Task: estimate the ML-r2SCAN+rVV10 with HSE06 band edges result for the ErSb(100)/cubic GeTe(100) contact (remark: this method failed a lab check; 4f levels left out).
Answer: Schottky barrier to the conduction band 0.34 eV

Task: estimate the ML-r2SCAN+rVV10 with HSE06 band edges result for the Y₃Ge₄(001)/GaP(100) contact, coincidence cell 2 (remark: this method failed a lab check).
Answer: Schottky barrier to the conduction band 1.42 eV

Q: What does ML-r2SCAN+rVV10 with HSE06 band edges give for the TiAl(101)/BaO₂H₂(001) contact (remark: this method failed a lab check)?
A: The Schottky barrier to the conduction band is 1.93 eV.

Q: What does ML-r2SCAN+rVV10 with HSE06 band edges give for the TiGe₂(111)/Cu₃VS₄(110) contact (remark: this method failed a lab check)?
A: The Schottky barrier to the conduction band is 1.05 eV.

Q: What does ML-r2SCAN+rVV10 with HSE06 band edges give for the TmTl(111)/InF₃(0001) contact (remark: this method failed a lab check; 4f levels left out)?
A: The Schottky barrier to the conduction band is -0.05 eV.

Q: What does ML-r2SCAN+rVV10 with HSE06 band edges give for the TiAl(110)/CaZrO₃(010) contact, coincidence cell 2 (remark: this method failed a lab check)?
A: The Schottky barrier to the conduction band is 1.47 eV.

Q: What does ML-r2SCAN+rVV10 with HSE06 band edges give for I41md TaP(001) on P-3m1 Ba5Ta4O15(0001) (remark: this method failed a lab check)?
A: The Schottky barrier to the conduction band is 0.34 eV.

Q: What does ML-r2SCAN+rVV10 with HSE06 band edges give for R32 Ni3Se2(10-11) on Pmn21 AgCu2PS4(110), fit 3 (remark: this method failed a lab check)?
A: The Schottky barrier to the conduction band is 1.50 eV.

Task: estimate the ML-r2SCAN+rVV10 with HSE06 band edges result for the β-W(100)/CdP₂(100) contact (remark: this method failed a lab check).
Answer: Schottky barrier to the conduction band 0.97 eV

Task: estimate the ML-r2SCAN+rVV10 with HSE06 band edges result for the V₂B₃(010)/SrTiN₂(001) contact (remark: this method failed a lab check).
Answer: Schottky barrier to the conduction band -0.12 eV

Q: What does ML-r2SCAN+rVV10 with HSE06 band edges give for the NdSb(100)/Mg₃BN₃(10-12) contact (remark: this method failed a lab check; 4f levels left out)?
A: The Schottky barrier to the conduction band is 0.65 eV.

Task: estimate the ML-r2SCAN+rVV10 with HSE06 band edges result for the Cu₆Sn₅(100)/BP(110) contact (remark: this method failed a lab check).
Answer: Schottky barrier to the conduction band 1.32 eV

Task: estimate the ML-r2SCAN+rVV10 with HSE06 band edges result for the ScPt₃(100)/monoclinic Ga₂O₃(100) contact (remark: this method failed a lab check).
Answer: Schottky barrier to the conduction band 0.27 eV

Task: estimate the ML-r2SCAN+rVV10 with HSE06 band edges result for the Sn(110)/Si₂N₂O(010) contact (remark: this method failed a lab check).
Answer: Schottky barrier to the conduction band 4.32 eV

Q: What does ML-r2SCAN+rVV10 with HSE06 band edges give for the LaMg₃(111)/HgCdTe₂(100) [zincblende (110)] contact (remark: this method failed a lab check)?
A: The Schottky barrier to the conduction band is -0.38 eV.

Task: estimate the ML-r2SCAN+rVV10 with HSE06 band edges result for the Zr₃Al₃C₅(0001)/AlSb(100) contact, coincidence cell 4 (remark: this method failed a lab check).
Answer: Schottky barrier to the conduction band 1.04 eV

Task: estimate the ML-r2SCAN+rVV10 with HSE06 band edges result for Fm-3m ScS(100) on P4/nmm AcOBr(001) (remark: this method failed a lab check).
Answer: Schottky barrier to the conduction band 0.48 eV

Q: What does ML-r2SCAN+rVV10 with HSE06 band edges give for the LiPd(10-11)/BaO(100) contact (remark: this method failed a lab check)?
A: The Schottky barrier to the conduction band is 0.51 eV.

Task: estimate the ML-r2SCAN+rVV10 with HSE06 band edges result for Fm-3m Ni(100) on Fm-3m Cs2PtCl6(100) (remark: this method failed a lab check).
Answer: Schottky barrier to the conduction band 1.04 eV

Q: What does ML-r2SCAN+rVV10 with HSE06 band edges give for the bcc W(100)/Mg₃NF₃(100) contact (remark: this method failed a lab check)?
A: The Schottky barrier to the conduction band is 1.79 eV.

Q: What does ML-r2SCAN+rVV10 with HSE06 band edges give for the ZrSiSe(001)/FeGa₃(001) contact (remark: this method failed a lab check)?
A: The Schottky barrier to the conduction band is 0.47 eV.

Task: estimate the ML-r2SCAN+rVV10 with HSE06 band edges result for Pm-3m ScPd3(110) on P42/mnm TiO2(100) (remark: this method failed a lab check).
Answer: Schottky barrier to the conduction band 0.45 eV

Q: What does ML-r2SCAN+rVV10 with HSE06 band edges give for the Hf₅Ti₃Bi(10-10) (P6₃/mcm)/Cu₂O(110) contact (remark: this method failed a lab check)?
A: The Schottky barrier to the conduction band is 0.62 eV.

Q: What does ML-r2SCAN+rVV10 with HSE06 band edges give for Fm-3m ThP(100) on P3121 GeO2(10-11) (remark: this method failed a lab check)?
A: The Schottky barrier to the conduction band is 0.43 eV.

Q: What does ML-r2SCAN+rVV10 with HSE06 band edges give for the SrSn(010)/K₂O(111) contact (remark: this method failed a lab check)?
A: The Schottky barrier to the conduction band is 0.45 eV.

Task: estimate the ML-r2SCAN+rVV10 with HSE06 band edges result for the Al(110)/CuGaSe₂(110) contact (remark: this method failed a lab check).
Answer: Schottky barrier to the conduction band 0.52 eV

Q: What does ML-r2SCAN+rVV10 with HSE06 band edges give for the Ni₅Ge₃(100)/HfSiO₄(101) contact (remark: this method failed a lab check)?
A: The Schottky barrier to the conduction band is 3.92 eV.

Task: estimate the ML-r2SCAN+rVV10 with HSE06 band edges result for Immm Nb3B4(001) on P63mc AlN(10-10) (remark: this method failed a lab check).
Answer: Schottky barrier to the conduction band 2.59 eV

Task: estimate the ML-r2SCAN+rVV10 with HSE06 band edges result for the IrGe₄(10-11)/GaPO₄(10-12) contact (remark: this method failed a lab check).
Answer: Schottky barrier to the conduction band 2.61 eV

Q: What does ML-r2SCAN+rVV10 with HSE06 band edges give for the Pt₂Si(112)/BaTe(100) contact, coincidence cell 2 (remark: this method failed a lab check)?
A: The Schottky barrier to the conduction band is 0.75 eV.

Q: What does ML-r2SCAN+rVV10 with HSE06 band edges give for P63/mmc TaS2(0001) on F-43m ZnS(111)A, fit 3 (remark: this method failed a lab check)?
A: The Schottky barrier to the conduction band is 3.10 eV.

Q: What does ML-r2SCAN+rVV10 with HSE06 band edges give for the ErMg(100)/ZrGeTe₄(010) contact (remark: this method failed a lab check; 4f levels left out)?
A: The Schottky barrier to the conduction band is 0.19 eV.